Throughout this document, values are a machine-learned model's estimates of what the named functional would produce, not calculations or measurements. Some random noise has been added.

The ML-estimated r2SCAN result for the relaxed separation work (lower of the values for leaving the impurity on the film or on the substrate) of the Ba(110)/VC(110) (rock salt structure) interface with F at an areal density of 5.5 nm^-2 (remark: not checked against measurements) is 1.99 J/m2.
In the case of a film of Rh(001) on baddeleyite-type HfO2(-111) with 1.4e15 C atoms per square centimetre at the interface (remark: this method failed a lab check: a work of adhesion's change between two substrates), the interfacial work of separation (both surfaces relaxed, impurity retained by the one that binds it more strongly) from ML-estimated r2SCAN+rVV10 is 0.5 J/m2.
We report the ML-estimated r2SCAN interfacial work of separation for Al-ended 211 MAX-type Ti2AlN(0001) covered first with C at a coverage of 0.29 ML and then with TiAl(101) (remark: not checked against measurements) as 2.6 J/m2.
If you need the work of separation (relaxed, with the impurity staying on whichever surface gives the lower energy) for a film of Ru(0001) on V-ended aluminium diboride-type VB2(0001) with 9.3 N atoms per square nanometre at the interface (remark: this method has passed no lab check, and failed one on pairs that react), ML-estimated r2SCAN+rVV10 gives about 3.8 J/m2.
System: the Sb(0001)/tugarinovite-type MoO2(010) interface after the addition of 11.2 O atoms per square nanometre (remark: this method has passed no lab check, and failed one on pairs that react); functional: ML-estimated r2SCAN+rVV10; relaxed work of separation: about 0.4 J/m².
In the ML-estimated r2SCAN+rVV10 description of Tl(0001) bonded to Ti-ended Ti2AlC(0001) (211 MAX structure) with 11.0 atoms of Al per square nanometre in between (remark: this method has passed no lab check, and failed one on pairs that react), the relaxed work of separation (cost per unit area of detaching the film, with the impurity on the more favourable face) is 1.34 J/m2.
We consider Bi(0001) on anti-rutile-type Ti2N(111) with F at a coverage of 1.62 ML where the two meet (remark: not checked against measurements), for which the ML-estimated r2SCAN relaxed adhesion energy (work per area to split the interface, minimized over which surface keeps the impurity) is 0.1 J/m2.
At the ML-estimated r2SCAN level, the work of adhesion (energy per area to part the interface into relaxed surfaces, leaving the impurity where the energy is lower) for the Ir(111)-on-A-type sesquioxide-type La2O3(0001) interface carrying S at a dose of 1.1e15 cm^-2 (remark: not checked against measurements) is about 0.21 J/m².
ML-estimated r2SCAN+rVV10 relaxed separation energy per unit area for the Cu(111)-on-Ni2Si(210) (Co2Si structure) interface carrying an amount of Cl equivalent to 0.55 ML (remark: this method has passed no lab check, and failed one on pairs that react): 1.1 J/m².
